ML-r2SCAN predicts that the (100) surface of SrAu2Nb2 (P4/nmm) has a work function of 3.6 eV.
ML-r2SCAN predicts that a (130) slab of Hf8C3N2 (No. 79) has a work function of 3.3 eV.